A machine-learned model estimated all of the following values to approximate the stated functional; they are not calculations or measurements. Some random noise has been added.

ML-predicted r2SCAN+rVV10 predicts the interfacial work of separation for Cu(001) on FeSi-type CoSi(110) with Mn at 12.9 atoms per nm² between them (remark: this method has passed no lab check, and failed one on pairs that react) to be 3.83 J/m².
When Rh(111)/SiO2(111) (α-cristobalite structure) with O at a dose of 5.7e14 cm^-2 between film and substrate (remark: this method failed a lab check: a work of adhesion's change between two substrates) is treated with ML-predicted r2SCAN+rVV10, the relaxed separation work (lower of the values for leaving the impurity on the film or on the substrate) is about 0.71 J/m2.
System: Al3Sc(111) on anti-CdI2-type Ta2C(01-11) with 12.0 atoms/nm² of N trapped beneath the film (remark: this method has passed no lab check, and failed one on pairs that react); functional: ML-predicted r2SCAN+rVV10; work of separation (relaxed, with the impurity staying on whichever surface gives the lower energy): 2.1 J/m2.
At the ML-predicted r2SCAN level, the relaxed work of separation for the Co(0001)/Si2N2O(110) (sinoite structure) stack with Cl at a dose of 9.2e14 cm^-2 between the layers (remark: not checked against measurements) is 0.1 J/m².
Question: For Ag(111) deposited over 4.9 C atoms per square nanometre on LaInO3(010) (orthorhombic perovskite structure) (remark: not checked against measurements), what is the relaxed work of separation (impurity left on the energetically preferred surface) in ML-predicted r2SCAN? Answer: 0.0 J/m2.
The relaxed work of separation (impurity left on the energetically preferred surface) that ML-predicted r2SCAN assigns to a layer of NiAl(110) on a substrate of WB(110) (α-MoB structure) with 8.9 Mn atoms per square nanometre sandwiched between them (remark: not checked against measurements) is 3.47 J/m².
With the ML-predicted r2SCAN+rVV10 functional, the work of separation (relaxed, with the impurity staying on whichever surface gives the lower energy) for the Al(001)/rhenium diboride-type ReB2(10-10) boundary decorated with 1.2e15 S atoms per square centimetre (remark: this method has passed no lab check, and failed one on pairs that react) works out to 1.61 J/m2.
The work of separation (relaxed separated slabs minus the joined interface, per unit area, with the impurity on its preferred side) obtained with ML-predicted r2SCAN for a layer of Rh(111) on a substrate of orthorhombic perovskite-type SrHfO3(001) with S impurities at 1.2e15 cm⁻² sandwiched between them (remark: not checked against measurements) is about 0.2 J/m².
Checked the ML-predicted r2SCAN separation energy per unit area (after relaxation, impurity kept on the side that minimizes the energy) for K(110) on Hf-ended aluminium diboride-type HfB2(0001) with N at 11.8 atoms per nm² trapped beneath the film (remark: not checked against measurements) and got about 1.2 J/m².
The entry for a film of In(101) on C49-type ZrSi2(001) with H impurities at 1.0e15 cm⁻² at the interface (remark: not checked against measurements) records the ML-predicted r2SCAN work of separation (relaxed separated slabs minus the joined interface, per unit area, with the impurity on its preferred side) as about 0.6 J/m².
This section concerns the Co(0001)-on-ScPO4(100) (zircon structure) interface carrying F at 2/3 monolayer coverage (remark: this method failed a lab check: a work of adhesion's change between two substrates), whose work of separation (relaxed, with the impurity staying on whichever surface gives the lower energy) in ML-predicted r2SCAN+rVV10 is 0.5 J/m².
ML-predicted r2SCAN+rVV10 relaxed work of separation (cost per unit area of detaching the film, with the impurity on the more favourable face) for the Co(0001)/zircon-type ScPO4(100) interface after the addition of a sheet density of 3.9e14 F atoms per cm² (remark: this method failed a lab check: a work of adhesion's change between two substrates): 0.55 J/m².
The ML-predicted r2SCAN number for the separation energy per unit area (after relaxation, impurity kept on the side that minimizes the energy) of a film of Pb(111) on Ti-ended Ti5Si3(10-11) (Mn5Si3 structure) with 10.7 atoms of N per square nanometre at the interface (remark: not checked against measurements) is about 0.5 J/m2.
